Predictions of a model fitted to DFT for materials that may not exist

When CaMgLa$_2$O$_5$ (P2$_1$/c, monoclinic) is calculated with ML-r²SCAN, the electronic dielectric constant is 4.2.

When Ba$_2$Ti$_3$O$_8$ (Cmmm, orthorhombic) is calculated with ML-HSE06, the electronic dielectric constant is 5.3.

When BiCuF5 (C2/c) is calculated with ML-HSE06, the electronic dielectric constant is 2.6.

We ran ML-r2SCAN+U and HSE06 on Co$_5$FeSe$_8$ (F-43m, cubic) and found that its electronic dielectric constant is 14.

When BaB$_2$Se$_6$ (Cmce, orthorhombic) is calculated with ML-r²SCAN, the electronic dielectric constant is 5.6.

When NaH$_2$VO$_4$·H$_2$O (P2$_1$/m, monoclinic) is calculated with ML-HSE06, the electronic dielectric constant is 2.7.

When K$_2$SiO$_3$ (Cmcm, orthorhombic) is calculated with ML-HSE06, on the structure from r2SCANh, the electronic contribution to the relative permittivity at the HSE06 level is 2.4.

We ran ML-HSE06 on CsCr(SO$_4$)$_2$ (C2/m, monoclinic) and found that its electronic dielectric constant is 2.6.

We ran ML-r²SCAN on Li$_2$TlGaSe$_4$ (C2, monoclinic) and found that its clamped-ion permittivity ε$_∞$ computed with the r2SCAN functional is 6.0.

We ran ML-HSE06 on FrHF2 (R-3m) and found that its electronic dielectric constant is 2.0.

When In$_{11}$Ni$_3$W$_8$Se$_{31}$ (P1, triclinic) is calculated with ML-r2SCAN and r2SCAN+rVV10, the electronic dielectric constant is 11.

When Ti3Mn4CuRh4O16 (P-1) is calculated with ML-HSE06, the electronic dielectric constant is 6.4.